Compound	Space group	Case	Theory	Result
Eu3H	P-3m1	(0001) surface	ML-RPBE	RPBE adsorption energy of H₂O -0.51 eV
(213̄1)-oriented hexagonal MgCuSnPt₆ surface	P6/mmm, no. 191	-	ML-RPBE	DFT (RPBE) adsorption energy for O* 0.84 eV
(100)-oriented tetragonal HfTaPd₆ surface	P4/mmm, no. 123	-	ML-r²SCAN	r²SCAN adsorption energy of CO -1.65 eV
(001)-oriented orthorhombic YGe₂ surface	Cmmm, no. 65	-	ML-RPBE	DFT (RPBE) adsorption energy for N* 0.01 eV